Estimates, from a fitted model

Columns: ML-estimated high-frequency dielectric constant; ML-estimated low-frequency dielectric constant; ML-estimated enthalpy of formation [eV/atom]; ML-estimated thermal conductivity [W/(m K)]; ML-estimated bulk modulus [gigapascals]
Al0.37Ga0.63N 4.68 9.5 -1.07 33.3 203
Nd(LaO2)3 4.22 24.8 -3.73 2.18 122
CuAs3Cl17 3.39 4.62 -0.64 1.14 9.6
NiAl2S4 6.0 9.5 -1.13 4.49 52
NiTlF3 3.10 9.7 -2.09 2.47 82
CuSm2S4 7.7 17.3 -1.83 1.26 77
PrNbS4 8.8 20.5 -1.60 1.25 75
La5Cl8 6.3 10.7 -2.29 2.01 36.8
Co3CaF11 2.45 6.3 -2.55 2.39 34.6
scandium sesquiselenide (Sc2Se3) 8.1 20.0 -1.91 2.88 56
Cd3Nb2CaO9 4.67 28.9 -2.40 1.66 145
FeCa2H7 4.14 9.3 -0.52 3.70 57
Te0.04N0.96Bi 14.5 70 0.28 3.65 67
Ca0.77Sm1.23BaO4 3.94 22.6 -3.41 1.54 104
Na0.94Cs0.06F 1.76 5.4 -2.98 7.0 44.7
CaZn3Hf4O12 (space group Im-3) 4.09 30.7 -3.18 2.31 184
BiO5 4.30 10.1 -0.34 2.97 29.5
Na2HN 2.96 7.9 -0.28 4.59 23.8
LiBa3SbO6 3.70 17.6 -2.63 1.36 85
SiSn3Hg2S7 7.5 21.1 -0.49 0.72 28.6
Al2Mg3Sr2F16 1.90 6.8 -3.99 2.57 75
PdNF 6.6 8.3 -0.44 9.7 55